formula, symmetry, case, theory, remark, result
"junction between InAlAs (In fraction 0.875) and InAlSb (In fraction 0.0625), pseudomorphic on InP(001)", -, -, ML-HSE06 + spin-orbit coupling, this method failed a lab check, conduction band offset of the second layer with respect to the first layer 0.86 eV
Ag2SrSiS2O2, C2, Li on Sr's site, ML-r²SCAN+rVV10 with HSE06 band edges, further charges may be stable, (0/+) charge transition level above the VBM 0.01 eV
Ga7Ir, No. 139, (100)-oriented surface, ML-DFT (r2SCAN), -, WF 4.31 eV
P2Pt2Tm, No. 139, -, ML-DFT (r2SCAN), -, Drude plasma energy ħΩ_p 4.41 eV
La2ErMgAl7Mo2, Fm-3, -, ML-DFT (r2SCAN), -, mean linear CTE at 300 K 10.7 ppm/K
Ag2FeSiS4, Pmn21, (100) surface, an ML model of the study of adsorption in HSE06+D4 (starting from r²SCAN's structures), -, energy change on hydrogen adsorption using the HSE06 hybrid functional with Grimme's D4 dispersion 0.85 eV
Ca2FN, No. 141, Li-on-Ca substitution, ML-hybrid DFT (HSE06), further charges may be stable, (-/0) charge transition level above the VBM 0.53 eV
KRhUS3, Cmcm, -, ML-DFT (PBEsol), -, heat of formation -1.20 eV per atom
Mg3AsP, P3m1, -, ML-r²SCAN+rVV10, -, compression modulus 60 GPa
La4O9Tl2, No. 14, -, ML-DFT (r2SCAN), -, estimated band gap E_g 1.94 eV
BaCaLaBiO6, P-1, -, ML-DFT (r2SCAN), -, effective mass (holes) 3.9 m_e
AgAlS4Si, No. 82, -, ML-DFT (r2SCAN), -, compression modulus 44.5 GPa
KLa3O16Pd2S3Se, No. 14, -, ML-DFT (r2SCAN), -, average electron effective mass 14.3 m_e
InNi9Y2, No. 65, "neutral vacancy on the Y sublattice, Y-rich", ML-DFT (r2SCAN), -, formation energy 4.38 eV
Bi2S5Ti, No. 36, "(100)-oriented surface, from the bulk band edges", ML-DFT (r2SCAN), -, valence band maximum below the vacuum level 6.02 eV
BaTaReO7, P-42m, -, ML-DFT (r2SCAN), without LO-TO splitting, maximum zone-center phonon frequency (no LO-TO splitting) 989 cm⁻¹
NbSnY, No. 129, (101)-oriented surface, an ML model of the study of adsorption in HSE06 (starting from r²SCAN's structures), -, adsorption energy E_ads of OH calculated with the HSE06 hybrid functional -2.49 eV
Br8CaSn3, No. 166, -, ML-DFT (r2SCAN), -, estimated band gap E_g 2.50 eV
NASICON-type O24P6PbTi4, -, -, ML-DFT (r2SCAN), -, high-frequency relative permittivity 3.67
amorphous Ge12Se22Si18Te48, -, -, ML-r²SCAN+D3, a learned potential made the glass, estimated band gap E_g excluding band-tail states 1.26 eV
LuTe, No. 225, (100)-oriented surface, ML-r²SCAN+rVV10, -, WF 3.27 eV
AsGe2Ni8, No. 12, (10-1)-oriented surface, ML-DFT (r2SCAN), -, WF 4.71 eV
Li3Zr2InSb4F27, P-1, -, ML-DFT (r2SCAN), -, compression modulus 21.2 GPa
Ia-3 Dy2O3(110) on Pnma Nb2C(011), -, -, ML-r²SCAN+rVV10, this method failed a lab check, interfacial work of separation 2.24 J/m²